Machine-learning estimates, not calculations

hexagonal Ta₄AlC₃(0001) on top of tetragonal Pt₃Ge(211) was studied in ML-estimated r²SCAN+rVV10, where its work per unit area to separate the interface into two free surfaces equals 4.98 J m⁻².
cubic lead selenide (111) on top of cubic strontium chloride (111) was studied in ML-estimated r²SCAN+rVV10, where its work per unit area to separate the interface into two free surfaces equals 0.18 J m⁻².
Within ML-estimated r²SCAN+rVV10, cubic TbHg(100) on top of cubic Cu₃Au(110) is found to have a work per unit area to separate the interface into two free surfaces of 3.26 J m⁻².
Within ML-estimated r²SCAN+rVV10, P4/mmm MnIr(110) on Fm-3m Na2O(110) (remark: this method failed a lab check: work of separation) is found to have a work per unit area to separate the interface into two free surfaces of 1.99 J m⁻².
tetragonal TaMoN(001) on top of rhombohedral RbLaS₂(101̄4) was studied in ML-estimated r²SCAN+rVV10 (remark: this method failed a lab check: work of separation), where its work per unit area to separate the interface into two free surfaces equals 0.91 J m⁻².
tetragonal tantalum dioxide (101) on top of rhombohedral sodium bismuthate (0001) was studied in ML-estimated r²SCAN+rVV10 (remark: this method failed a lab check: work of separation), where its work per unit area to separate the interface into two free surfaces equals 5.15 J m⁻².
trigonal discandium carbide (011̄1) on top of hexagonal iron monostannide (202̄1) was studied in ML-estimated r²SCAN+rVV10, where its work per unit area to separate the interface into two free surfaces equals 2.18 J m⁻².
cubic ruthenium aluminide (100) on top of tetragonal Nb₄N₅(001) was studied in ML-estimated r²SCAN+rVV10, where its work per unit area to separate the interface into two free surfaces equals 5.51 J m⁻².